These calculated values have been blurred a little, so none is exact.

With approximate r2SCAN+rVV10 with HSE06 band edges, the conduction band offset ΔE<sub>c</sub> (positive if lower in WS<sub>2</sub>) for monolayer HfSeS stacked on monolayer WS<sub>2</sub> is about -1.0 eV.
Our approximate r2SCAN+rVV10 with HSE06 band edges estimate of the conduction band offset ΔE<sub>c</sub> (positive if lower in PtSTe) for monolayer PbBi<sub>2</sub>Te<sub>4</sub> stacked on monolayer PtSTe (remark: unreliable, as it has next to no gap) is about -1.7 eV.
Applied to monolayer Mo<sub>0.25</sub>W<sub>0.75</sub>Se<sub>2</sub> stacked on monolayer HfS<sub>2</sub>, approximate r2SCAN+rVV10 with HSE06 band edges gives the conduction band offset ΔE<sub>c</sub> (positive if lower in HfS<sub>2</sub>) as about 1.35 eV.
The approximate r2SCAN+rVV10 with HSE06 band edges data give the conduction band offset ΔE<sub>c</sub> (positive if lower in BiClTe) for monolayer PtSe<sub>2</sub> stacked on monolayer BiClTe as about 0.2 eV.
In the approximate r2SCAN+rVV10 with HSE06 band edges description of PbI2 on PtTeS, the conduction band offset ΔE<sub>c</sub> (positive if lower in PtTeS) is 0.88 eV.
The approximate r2SCAN+rVV10 with HSE06 band edges conduction band offset ΔE<sub>c</sub> (positive if lower in In<sub>2</sub>Se<sub>3</sub>-tet) for monolayer PtSe<sub>2</sub> stacked on monolayer In2Se3-tet is about -0.13 eV.
The approximate r2SCAN+rVV10 with HSE06 band edges number for the conduction band offset ΔE<sub>c</sub> (positive if lower in HfS<sub>3</sub>) of monolayer In2Se3-tet stacked on monolayer HfS<sub>3</sub> is 0.41 eV.
For monolayer ScOBr stacked on monolayer HfS<sub>2</sub>, the approximate r2SCAN+rVV10 with HSE06 band edges conduction band offset ΔE<sub>c</sub> (positive if lower in HfS<sub>2</sub>) is about 1.52 eV.
The approximate r2SCAN+rVV10 with HSE06 band edges prediction for the conduction band offset ΔE<sub>c</sub> (positive if lower in WSTe) of SnO on WSTe is 0.30 eV.
